Surrogate-model predictions

Formula  Theory  Remark  Interfacial work of separation [J/m^2]
VTc(100) [Pm-3m]/ZnCl2(100) [Pna2_1]  ML-r2SCAN+rVV10  this method failed a lab check: work of separation  1.89
TmOI(001) [P4/nmm]/Er2O2Se(0001) [P-3m1]  ML-r2SCAN+rVV10  -  0.29
LiBr(100) [Fm-3m]/Ba3TiS5(001) [I4/mcm]  ML-r2SCAN+rVV10  -  0.37
TaB2(10-12) [P6/mmm]/HoS(100) [Fm-3m]  ML-r2SCAN+rVV10  -  2.16
LiPd(10-11) [P-6m2]/Ta3B2(110) [P4/mbm]  ML-r2SCAN+rVV10  -  3.38
BN(0001) [P6_3/mmc]/NaO(10-10) [P-62m]  ML-r2SCAN+rVV10  -  0.46
NdTe(100) [Fm-3m]/Au(100) [Fm-3m]  ML-r2SCAN+rVV10  -  1.75
P63mc ZnO(0001)B on F-43m BP(111)B  ML-r2SCAN+rVV10  -  2.06
CuAu(101) [P4/mmm]/ZrSiO4(110) [I4_1/amd]  ML-r2SCAN+rVV10  this method failed a lab check: work of separation  0.93
MgO(100) [Fm-3m]/NaN3(11-20) [R-3m]  ML-r2SCAN+rVV10  -  0.51
Cu3Au(111)/fluorite-structured CoSi2(111) interface  ML-r2SCAN+rVV10  this method has passed no lab check, and failed one on pairs that react  2.84
Im-3m Ra(110) on Fd-3m LaNi2(111)  ML-r2SCAN+rVV10  -  1.05
Fm-3m DyH2(111) on I4/mmm Pt2Si(100)  ML-r2SCAN+rVV10  -  2.65
LuMg(111) [Pm-3m]/Li2S(111) [Fm-3m]  ML-r2SCAN+rVV10  this method failed a lab check: work of separation  0.99
Zr2InN(0001) [P6_3/mmc]/MgB9N(0001) [R-3m]  ML-r2SCAN+rVV10  this method failed a lab check: work of separation  3.52
Re(0001)/B-terminated aluminium diboride-structured NbB2(0001) interface  ML-r2SCAN+rVV10  this method has passed no lab check, and failed one on pairs that react  5.03
Sr4As2O(101) [I4/mmm]/KLaS2(0001) [R-3m]  ML-r2SCAN+rVV10  -  0.67
P43212 Y2Ge2O7(001) on Fm-3m RbBr(100)  ML-r2SCAN+rVV10  -  0.56
Ti2C(111) [Fd-3m]/Ta2C(0001) [P-3m1]  ML-r2SCAN+rVV10  -  6.11
PdSi(101) [Pnma]/CaHBr(001) [P4/nmm]  ML-r2SCAN+rVV10  this method failed a lab check: work of separation  0.32
Ta2C(10-10) [P-3m1]/NbO(100) [Pm-3m]  ML-r2SCAN+rVV10  -  5.2
Ti3AlN(110) [Pm-3m]/Sr3BiN(110) [Pm-3m]  ML-r2SCAN+rVV10  this method failed a lab check: work of separation  1.9
P63/mmc Os(10-11) on P63/mmc Dy(10-11)  ML-r2SCAN+rVV10  -  4.31
MoSi2(001) [I4/mmm]/Ti4O5(001) [I4/m]  ML-r2SCAN+rVV10  -  2.34